At the ML-r²SCAN+rVV10 level, trigonal C4H6InN3O7 (P3221) shows an electron effective mass m* of 9.9 m₀.
At the ML-r²SCAN+rVV10 level, trigonal SrPb3Cl6F2 (P3m1) shows a heat of formation of -2.11 eV/atom.
At the ML-r2SCAN meta-GGA level, the (110) surface plane of tetragonal MgNiO2 (magnesium nickel oxide) (P4/mmm) shows an E_surf of 1.09 J m⁻².
According to ML-r2SCAN meta-GGA, cubic intermetallic Li3RhAl4 (Im-3m) has an electron-phonon resistivity at 300 K of 10.8 uOhm cm.
At the ML-HSE06+SOC level, an In0.125Ga0.875As0.5Sb0.5/InxAl1−xP (x = 0.0625) heterostructure on InAs(001) (remark: this method failed a lab check) shows a band offset VBM(In0.125Ga0.875As0.5Sb0.5) − VBM(In0.0625Al0.9375P) of 0.82 eV.
At the ML-r2SCAN meta-GGA level, amorphous Y22Mo5Se73 (remark: a learned potential made the glass) shows a static relative permittivity of 16.7.
At the ML-r²SCAN+rVV10 level, hexagonal W3MoO4S4 (P-6m2) shows a hole effective mass m_h* of 0.92 m₀.
According to ML-r2SCAN meta-GGA, hexagonal Al4MnOS6 (P63mc) (remark: without LO-TO splitting) has an ω_max(Γ) of 666 cm^-1.
At the ML-r²SCAN, from the Fermi surface level, tetragonal KBa3Hf2P2O12 (P-4m2) shows a ⟨ħω_p⟩ of 2.07 eV.
At the ML-r2SCAN meta-GGA level, a neutral missing Mg atom in rhombohedral intermetallic MgNi2In4 (R-3m) (under magnesium-rich conditions) shows a formation enthalpy of 1.14 eV.
According to ML-r²SCAN+rVV10, Sn-terminated Zr2SnC(0001) with a Ta(110) overlayer (remark: this method failed a lab check) has a reversible work per unit area to separate the interface into two free surfaces of 3.55 J m⁻².
At the ML-r2SCAN meta-GGA level, amorphous Ti34Te27Pb20Bi19 oxide (remark: a learned potential made the glass) shows a static relative permittivity of 25.5.
At the ML-r2SCAN meta-GGA level, CaGd2Ti3O10 (Cmcm) (remark: without LO-TO splitting) shows an ω_max(Γ) of 851 cm^-1.
According to ML-HSE06 hybrid DFT, orthorhombic CH4N3Rb (Pnma) has an optical dielectric constant of 2.78.
According to an ML model of a dielectric-dependent hybrid+SOC, Sr0.5Pb0.5HfO3/KNbO3 on SrTiO3(001) (remark: this method failed a lab check) has a band offset CBM(KNbO3) − CBM(Sr0.5Pb0.5HfO3) of -1.93 eV.
According to ML-r2SCAN meta-GGA, orthorhombic K5LaO4 (potassium lanthanum oxide) (Pmmn) has a hole effective mass m_h* of 6.2 m₀.